Neural-network predictions for real and hypothetical materials:

When LaSiNbHfOx glass (La:Si:Nb:Hf = 38:27:24:11) is calculated with ML-r2SCAN+rVV10 (remark: a learned potential made the glass), the material density is 5.3 g/cm³.
When CaAlNbOx glass (Ca:Al:Nb = 39:39:22) is calculated with ML-r2SCAN+rVV10 (remark: a learned potential made the glass), the material density is 3.5 g/cm³.
We ran ML-r2SCAN+rVV10 on zinc phosphorus silicon oxide glass (P/(Zn+P+Si) = 0.1, Si/(Zn+P+Si) = 0.05) (remark: a learned potential made the glass) and found that its material density is 5.0 g/cm³.
We ran ML-DFT (r2SCAN) on non-crystalline Fe–Ga–P (67 at.% Fe, 22 at.% Ga and 11 at.% P) (remark: a learned potential made the glass) and found that its material density is 7.4 g/cm³.
When non-crystalline Zr–Cu (84 at.% Zr and 16 at.% Cu) is calculated with ML-DFT (r2SCAN) (remark: a learned potential made the glass), the material density is 6.8 g/cm³.
When Zn-Sn-In-O glass (cation ratio Zn:Sn:In = 51:26:23) is calculated with ML-r2SCAN+rVV10 (remark: a learned potential made the glass), the material density is 6.3 g/cm³.
We ran ML-r2SCAN+rVV10 on AlGaCaInOx glass (Al:Ga:Ca:In = 42:31:23:4) (remark: a learned potential made the glass) and found that its material density is 3.8 g/cm³.
We ran ML-r2SCAN+rVV10 on TaWTiBaOx glass (Ta:W:Ti:Ba = 33:33:22:12) (remark: a learned potential made the glass) and found that its material density is 6.0 g/cm³.
We ran ML-r2SCAN+rVV10 on ZnSiGeOx glass (Zn:Si:Ge = 56:28:16) (remark: a learned potential made the glass) and found that its material density is 4.3 g/cm³.
We ran ML-r2SCAN+rVV10 on HfYAlMgOx glass (Hf:Y:Al:Mg = 30:25:25:20) (remark: a learned potential made the glass) and found that its material density is 5.9 g/cm³.
When tellurium titanium oxide glass (Ti/(Te+Ti) = 0.4) is calculated with ML-r2SCAN+rVV10 (remark: a learned potential made the glass), the material density is 5.0 g/cm³.
When SiYOx glass (Si:Y = 54:46) is calculated with ML-r2SCAN+rVV10 (remark: a learned potential made the glass), the material density is 3.8 g/cm³.
We ran ML-r2SCAN+rVV10 on Si-Zr-O-N glass (cation ratio Si:Zr = 96:4, N/(N+O) = 0.25) (remark: a learned potential made the glass) and found that its material density is 2.6 g/cm³.
When TaSrOx glass (Ta:Sr = 56:44) is calculated with ML-r2SCAN+rVV10 (remark: a learned potential made the glass), the material density is 6.5 g/cm³.
We ran ML-r2SCAN+rVV10 on Ni–Ge–Te glass (60 at.% Ni, 8 at.% Ge and 32 at.% Te) (remark: a learned potential made the glass) and found that its material density is 7.5 g/cm³.
We ran ML-r2SCAN+rVV10 on Al-B-Si-O-N glass (cation ratio Al:B:Si = 72:19:9, N/(N+O) = 0.22) (remark: a learned potential made the glass) and found that its material density is 2.9 g/cm³.
We ran ML-r2SCAN+rVV10 on GeInSnOx glass (Ge:In:Sn = 45:30:25) (remark: a learned potential made the glass) and found that its material density is 5.7 g/cm³.
We ran ML-r2SCAN+rVV10 on amorphous Ge15Sb4S41Te40 (remark: a learned potential made the glass) and found that its material density is 4.3 g/cm³.
We ran ML-DFT (r2SCAN) on amorphous Fe60B19P21 (remark: a learned potential made the glass) and found that its material density is 6.6 g/cm³.
When SiBZnBaOx glass (Si:B:Zn:Ba = 49:39:9:3) is calculated with ML-r2SCAN+rVV10 (remark: a learned potential made the glass), the material density is 2.4 g/cm³.
When hafnium lutetium oxide glass (Lu/(Hf+Lu) = 0.22) is calculated with ML-r2SCAN+rVV10 (remark: a learned potential made the glass), the material density is 9.4 g/cm³.
We ran ML-r2SCAN+rVV10 on amorphous Se24Zr27Te49 (remark: a learned potential made the glass) and found that its material density is 5.3 g/cm³.
When Ga–Te–Se glass (32 at.% Ga, 13 at.% Te and 55 at.% Se) is calculated with ML-r2SCAN+rVV10 (remark: a learned potential made the glass), the material density is 4.8 g/cm³.
We ran ML-r2SCAN+rVV10 on TiNbScMgOx glass (Ti:Nb:Sc:Mg = 43:39:12:6) (remark: a learned potential made the glass) and found that its material density is 4.2 g/cm³.